Throughout this document, values are a machine-learned model's estimates of what the named functional would produce, not calculations or measurements. Some random noise has been added.

The short answer is that the ML-r2SCAN segregation energy (minimum dopant energy over interface sites minus its energy within the semiconductor) for the Ti3Pt5/Si(110) interface with Sn at a site normally held by Si (remark: an idealized interface) is about -0.7 eV.
The bulk-to-interface segregation energy that ML-r2SCAN assigns to N at a site normally held by Si at the boundary between Si(001) and a film of Ni2In3 (remark: an idealized interface) is -2.6 eV.
At the ML-r2SCAN level, the segregation energy (negative when the best interface site is more stable than a site inside the semiconductor) for an extra Ru atom between lattice sites at an interface site in the Pt3In (relaxed from COD 9009698)/Si(001) stack (remark: an idealized interface) is -1.6 eV.
In ML-r2SCAN, the interface segregation energy associated with B at an interstitial site where Hf5Ge3 meets SiGe(001) (remark: an idealized interface) is -3.77 eV.
For the energy of segregation (dopant at the optimal interface site minus dopant in the semiconductor) of the Zn interstitial at the NiP/Si(110) interface (remark: an idealized interface), ML-r2SCAN yields about -2.4 eV.
The ML-r2SCAN value of the dopant segregation energy (best interface site relative to the semiconductor interior, negative if the interface is preferred) for N on a host lattice site at the boundary between SiGe(001) and a film of a-HfO1.22N0.52 (remark: an idealized interface; a learned potential made the glass) is -1.8 eV.
We consider Ta3Sn on Si(111) with the Na_i defect at the interface (remark: an idealized interface), for which the ML-r2SCAN best-site segregation energy (interface minus semiconductor interior) is -1.6 eV.
The ML-r2SCAN data give the segregation energy (final minus initial energy as the dopant leaves the semiconductor interior for the best interface site) for an interstitial Ta atom at the plane of contact between Sn and Si(110) (remark: an idealized interface) as -1.3 eV.
Q: What is the ML-r2SCAN bulk-to-interface transfer energy (dopant energy at the best interface site minus that in the semiconductor) for the Cu interstitial located at the Si(111)/Hf3Si2 boundary (remark: an idealized interface)? A: -2.2 eV.
Estimated interfacial dopant segregation energy for substitutional C on the Si site where Ni3Sn4 meets Si(111) (remark: an idealized interface) (ML-r2SCAN): -0.6 eV.
